{"compound": "monoclinic C8H8NiS2", "space_group": "P21/c, #14", "method": "ML-r2SCAN+rVV10", "conduction-band effective mass [m₀]": 5.3}
{"compound": "rhombohedral La2SF4", "space_group": "R-3m, #166", "method": "ML-DFT (r2SCAN)", "static k value": 16.5}
{"compound": "GaN (000-1) contacted by RuZn3", "method": "ML-r2SCAN with HSE06 band edges", "remark": "this method failed a lab check", "n-type barrier height [eV]": 1.70}
{"compound": "monoclinic Mg10NbV5O16", "space_group": "Cm, #8", "system": "at 300 K", "method": "ML-r2SCAN+U", "phonon thermal conductivity of the isotopically pure crystal [W/m·K]": 18.5}
{"compound": "Fe (110) on top of Ta-ended 211 MAX-type Ta2AlC (0001)", "method": "ML-r2SCAN+rVV10", "remark": "this method failed a lab check", "work of separation (WoS) [J m⁻²]": 5.27}
{"compound": "rhombohedral ZrTi2Cr3B2N4", "space_group": "R32, #155", "method": "ML-DFT (r2SCAN)", "bulk modulus B [GPa]": 245}
{"compound": "Sr2SnO4", "space_group": "Cmce", "system": "La on Sr's site", "method": "ML-hybrid DFT (HSE06)", "remark": "further charges may be stable", "(+/0) charge transition level above the VBM [eV]": 4.69}
{"compound": "orthorhombic LaVAl2", "space_group": "Pmma, #51", "method": "ML-r2SCAN, quasi-harmonic to first order", "mean linear thermal expansion coefficient at 300 K from r2SCAN [ppm/°C]": 12.0}